Machine-learning estimates, not calculations

With ML-r²SCAN+rVV10, we obtain for P4/nmm SnO(001) on I-42d CaGeN2(001) an interface separation energy of 0.8 J/m². With ML-r²SCAN+rVV10, we obtain for CoSn2(110) on a Nb(110) substrate an interface separation energy of 3.21 J/m². Calculations on Fm-3m TaN(100) on Pnma NiSi(001) with ML-r²SCAN+rVV10 yield an interface separation energy of 2.34 J/m². With ML-r²SCAN+rVV10, we obtain for ZrIr3(100) on an AgBr(100) substrate (remark: this method failed a lab check: work of separation) an interface separation energy of 1.83 J/m². Calculations on B6O(01-12) on a cubic ZnS(100) substrate with ML-r²SCAN+rVV10 yield an interface separation energy of 2.49 J/m². With ML-r²SCAN+rVV10, we obtain for Fe(110) on an AgInO2(01-12) substrate (remark: this method failed a lab check: work of separation) an interface separation energy of 2.34 J/m². Calculations on R-3m RbTmS2(0001) on Pnma PbCl2(001) with ML-r²SCAN+rVV10 yield an interface separation energy of 0.27 J/m². Calculations on MnPt(101) on a V3Si(100) substrate with ML-r²SCAN+rVV10 yield an interface separation energy of 4 J/m².